Approximate values from a learned model for real and hypothetical materials (not simulated directly)

a-Hf₀.₇₆Al₀.₂₄O₁.₀₄N₀.₅₆ by ML-r2SCAN+rVV10 (remark: a learned potential made the glass) → density 8.72 g/cm³
a-Ta₂O₅-ZrO₂-CaO (molar ratio 42.9:31.4:25.7) by ML-r2SCAN+rVV10 (remark: a learned potential made the glass) → density 6.71 g/cm³
amorphous Mg₆₂Al₃₈ alloy by ML-r2SCAN (remark: a learned potential made the glass) → density 2.31 g/cm³
a-Se₆₄Sb₁₃S₁₃Ga₁₀ by ML-r2SCAN+rVV10 (remark: a learned potential made the glass) → density 4.45 g/cm³
a-HfO₂-Al₂O₃-SrO (molar ratio 57.8:20.5:21.7) by ML-r2SCAN+rVV10 (remark: a learned potential made the glass) → density 6.63 g/cm³
a-SiO₂-GeO₂-Y₂O₃ (molar ratio 77.9:16.8:5.3) by ML-r2SCAN+rVV10 (remark: a learned potential made the glass) → density 2.77 g/cm³
amorphous B52Si27Y21 oxide by ML-r2SCAN+rVV10 (remark: a learned potential made the glass) → density 2.92 g/cm³
a-Si₅₇Cu₄₃ by ML-r2SCAN (remark: a learned potential made the glass) → density 5.03 g/cm³
a-Ge₆₃Se₂₅Sb₁₂ by ML-r2SCAN+rVV10 (remark: a learned potential made the glass) → density 5.17 g/cm³
a-ZnO-GeO₂-Al₂O₃ (molar ratio 61.9:35.1:3.1) by ML-r2SCAN+rVV10 (remark: a learned potential made the glass) → density 4.95 g/cm³
a-Y₂O₃-Nb₂O₅ (molar ratio 89:11) by ML-r2SCAN+rVV10 (remark: a learned potential made the glass) → density 5.15 g/cm³
amorphous As53Si19Te28 by ML-r2SCAN+rVV10 (remark: a learned potential made the glass) → density 4.60 g/cm³
a-Ti₀.₅₂W₀.₃₅Si₀.₀₈Ge₀.₀₅O₁.₄₆N₀.₆ by ML-r2SCAN+rVV10 (remark: a learned potential made the glass) → density 5.34 g/cm³
a-SrO-Nb₂O₅-Sc₂O₃ (molar ratio 52.9:25:22.1) by ML-r2SCAN+rVV10 (remark: a learned potential made the glass) → density 4.42 g/cm³
a-Ta₂O₅-Y₂O₃-Nb₂O₅ (molar ratio 76:14:10) by ML-r2SCAN+rVV10 (remark: a learned potential made the glass) → density 7.03 g/cm³
a-ZnO-In₂O₃-Al₂O₃ (molar ratio 79.5:17.5:3) by ML-r2SCAN+rVV10 (remark: a learned potential made the glass) → density 5.91 g/cm³